Approximate values from a learned model for real and hypothetical materials (not first-principles results):

[ML-DFT-r2SCAN] Y₂HfNi₃ [P4/mmm]: degree of spin polarization of the current = 3 %
[ML-DFT-r2SCAN] K₃Nb₂BiTe₆ [P4̄2m]: ab-plane effective electron mass = 1.34 m0
[ML-DFT-r2SCAN] CuSn₄Ge₂Ir₂ [P4/mmm]: worst-axis ρ0λ = 20.8 ×10⁻¹⁶ Ω m²
[ML-r2SCAN+rVV10 shifted to the HSE06 gap] Eu₂Cu₃Ge₂PtSe₈ [P2₁3]: direct contribution to the absorption coefficient at 589 nm = 15.0 per μm
[ML-DFT-r2SCAN] Cs₂CuNpAg₈ [I4̄m2]: Js = 0.007 T
[ML-r2SCAN+rVV10 shifted to the HSE06 gap] Rb₂Y₂ZrSe₆ [C2/m]: direct contribution to the absorption coefficient at 589 nm = 0.0 per μm
[ML-DFT-r2SCAN] ScCdTe3 [Pnma]: universal anisotropy index A^U = 0.64
[ML-DFT-r2SCAN] PtSb₂ (platinum diantimonide) [Pa3̄]: E_coh per atom = 4.17 eV per atom
[ML-DFT-r2SCAN] Co₂TiSb [Fm3̄m]: volume = 13.8 Å3/atom
[ML-DFT-r2SCAN] Rb₂Al₂Ge₃O₁₀ [Fdd2]: average LO phonon energy = 31.6 meV
[ML-DFT-r2SCAN] V₃Fe₂CoIr₄Pt₅ [Cmce]: magnetic moment = 0.005 μB per atom
[ML-r2SCAN+rVV10 with HSE06 band edges] B1 LiF(100)/cubic LaN(100) heterostructure: conduction band lineup (LiF measured from LaN) = 5.33 eV